At the ML-r2SCAN and r2SCAN+rVV10 level, monoclinic PAsO₄ in #11 shows a high-frequency dielectric constant ε∞ of 3.2. At the ML-r2SCAN level, monoclinic ZnCa₃O₄ in #12 shows an optical dielectric constant calculated with r2SCAN of 3.8. At the ML-r2SCAN level, the (101) surface of HfTiAg2 in P4mm shows a surface energy per unit area of 1.8 J/m2. According to ML-r2SCAN, a PbRe/HfO₂ stack, with 7 O/nm² at the interface (remark: a learned potential made the glass) has an unrelaxed W_sep of 1.9 J/m2.